Estimates, from a fitted model

Columns: ML-estimated band gap [eV]; ML-estimated volume per atom [Å³]; ML-estimated Vickers hardness [gigapascals]
SrEr2Se4: 2.32 27 2.5
Na0.15ScSe2Tl0.85: 1.10 25 1.9
F-43m In0.05Al0.95N: 5.24 10.7 17
BaCeAgS2Se: 1.96 26 2.1
YbTeBr: 1.65 32 1.6
Mo2W0.94Ru0.06O6: 0.88 11.0 12
C2/c In4Se3N2: 1.21 22 3.2
I-43d Zr2.25Si0.75N4: 2.49 11.5 19
K3In3Si2O10: 4.07 14.4 5.6
YBeSeO: 2.67 16.1 5.8
LiH4FO2: 7.90 8.2 1.1
Ca0.24Hg2.76O4: 1.95 15.4 2.3
Mn2MoS5: 1.56 21 2.5
NdRb2AgCl6: 4.45 30 0.78
CsNaO: 2.85 22 1.5
Rb0.9K0.1Ho2Ag3Te5: 1.25 30 1.3
LaMg0.05Mn0.95TeO6: 2.01 13.2 6.9
BaSi0.15Ge0.85TeO6: 4.52 14.4 5.3
TlZr1.5Pt0.5Se3: 0.60 24 2.0
In0.9Al0.1As0.1P0.9: 1.48 25 4.7
NbTlGe3O9: 3.82 15.4 5.5
Sr4SSe3: 3.82 29 1.9
Rb0.05K0.95BrO3: 5.18 17.2 1.4
Y0.01Yb0.99CeS3: 1.28 23 3.1
KGdO2: 5.28 16.7 3.5
Tl4GeTe3: 0.35 31 1.2
Na4In4Si19: 0.83 21 5.2
Yb4TiS4O4: 1.46 16.4 5.5
K2.4Na0.6TmV2O8: 3.58 15.7 3.5
Mn3SmSe5: 1.32 22 2.2
LaSmS3: 2.16 24 2.9
AgScTe2: 0.79 27 1.3